Neural-network predictions for possibly hypothetical materials (not first-principles results).

Al<sub>3</sub>SnPd<sub>2</sub>F<sub>16</sub> (#148) by ML-HSE06 hybrid DFT → electronic permittivity 2.33
Na2CrO4 (Fd-3m) by ML-r2SCAN meta-GGA → electronic permittivity by r2SCAN 2.97
Cs<sub>2</sub>OsO<sub>5</sub> (#42) by ML-r2SCAN meta-GGA → electronic permittivity by r2SCAN 2.95
Ta<sub>4</sub>Nb<sub>2</sub>Te<sub>3</sub>Se<sub>8</sub>S<sub>6</sub>F<sub>4</sub> (#156) by ML-r2SCAN and r2SCAN+rVV10 → electronic permittivity 8.2
TlCs<sub>3</sub>O<sub>3</sub>(OH)<sub>5</sub>I (#31) by ML-r2SCAN meta-GGA → electronic permittivity by r2SCAN 2.87
RbNa<sub>6</sub>AlCd<sub>4</sub>F<sub>18</sub> (#2) by ML-r2SCAN meta-GGA → electronic permittivity 2.10
RhNb<sub>3</sub>(PO<sub>4</sub>)<sub>6</sub> (#146) by ML-HSE06 hybrid DFT → electronic permittivity 3.28
Cu<sub>3</sub>Nb<sub>2</sub>O<sub>8</sub> (#2) by ML-HSE06 hybrid DFT → electronic permittivity 4.60
CuInTiS<sub>4</sub> (#82) by ML-HSE06 hybrid DFT → electronic permittivity 6.58
Sr<sub>7</sub>EuMg<sub>8</sub>O<sub>16</sub> (#6) by ML-r2SCAN meta-GGA → electronic permittivity 3.79
GaBO2Te (Cmc21) by ML-r2SCAN meta-GGA → electronic permittivity 4.92
MgMn<sub>2</sub>(PO<sub>4</sub>)<sub>2</sub> (#2) by ML-r2SCAN+U and HSE06 → electronic permittivity 2.72
AgCuMgF6 (P-31c) by ML-r2SCAN meta-GGA → electronic permittivity 7.78
C14H12N2O8 (P-1) by ML-HSE06 hybrid DFT → electronic permittivity 2.89
Sr<sub>6</sub>Eu<sub>2</sub>IBr<sub>3</sub>F<sub>12</sub> (#2) by ML-HSE06 hybrid DFT → electronic permittivity 2.65
La<sub>2</sub>Al<sub>4</sub>In<sub>3</sub>P<sub>9</sub> (#58) by ML-r2SCAN meta-GGA → electronic permittivity 10.2